Surrogate-model predictions for real and hypothetical materials (not first-principles results)

LiMoSb2O8 [No. 65]; ML-r²SCAN+U and HSE06; static ε_r: 21
Na3PdIn3O8 [R-3m]; ML-DFT-r2SCAN; static ε_r: 10
Sr2CaCr2O9 [No. 2]; ML-DFT-HSE06; static ε_r: 10
Li3BiBr2O2 [No. 71]; ML-DFT-r2SCAN; static ε_r: 21
kesterite Cu2ZnGeSe4; ML-DFT-r2SCAN; static ε_r: 14
cubic double perovskite Sr2CrNbO6; ML-r²SCAN+U; static ε_r: 27
WSi4O11 [Cc]; ML-r²SCAN+U and HSE06; static ε_r: 5.2
Ca3Al3SbSi2O14 [No. 150]; ML-DFT-r2SCAN; static ε_r: 14
MnGa2SnO6 [No. 15]; ML-r²SCAN+U and HSE06; static ε_r: 10
BaCa2Sb2 [No. 164]; ML-r²SCAN and r²SCAN+rVV10; static ε_r: 13
Y3Sc5O12 [No. 230]; ML-DFT-r2SCAN; static ε_r: 19
Li3CdSbO5 [No. 2]; ML-DFT-r2SCAN; static ε_r: 14
Ti3Al4Ga2O15 [P-1]; ML-DFT-r2SCAN; static ε_r: 22
LaMgSeN [No. 29]; ML-DFT-r2SCAN; static ε_r: 17
La2W3O12 [Ia-3d]; ML-r²SCAN, with HSE06's ε∞; static ε_r: 7
BaC2S2O6F6 [C2/c]; ML-r²SCAN and r²SCAN+rVV10; static ε_r: 4.2
Sr2GeO4 [No. 62]; ML-PBE0; static ε_r: 8
BeAl2GeN4 [No. 82]; ML-DFT-r2SCAN; static ε_r: 9
FeCoTe2O7 [No. 127]; ML-r²SCAN+U and HSE06; static ε_r: 16
Ac2ScGaO6 [No. 148]; ML-HSE06+D3; static ε_r: 30
YGaTeO6 [No. 163]; ML-r²SCANh; static ε_r: 12
SrNiF4 [I41/acd]; ML-PBE0; static ε_r: 7
BaSm2MnHPO2F2 [No. 160]; ML-r²SCAN and HSE06; static ε_r: 17
Sr3Al2N4 [No. 52]; ML-DFT-r2SCAN; static ε_r: 19